Machine-learning estimates, not calculations

[surrogate DFT-HSE06] HfO2 (hafnium oxide) (Pca21), defect pair of the Fe interstitial and the H interstitial: pair binding energy for (Fe_i–H_i)^2+ formed from Fe_i^+ + H_i^+ (energy cost of separating the pair) = -0.12 eV